Estimates for ideal, clean interfaces

ML-estimated r2SCAN+rVV10 gives MgCl2(0001) [P-3m1]/InBr(010) [Cmcm] a work of separation of 0.2 J/m².

ML-estimated r2SCAN+rVV10 predicts that Cu(111) on VB(111) (CrB structure) (remark: this method has passed no lab check, and failed one on pairs that react) has a work of separation of 3.7 J/m².

ML-estimated r2SCAN+rVV10 gives P63/m Nb3S4(10-10) on P42/mnm ZnF2(110) (remark: this method failed a lab check: work of separation) a work of separation of 1.2 J/m².

ML-estimated r2SCAN+rVV10 predicts that Os(10-11) [P6_3/mmc]/BAs(110) [F-43m] (remark: this method failed a lab check: work of separation) has a work of separation of 3.5 J/m².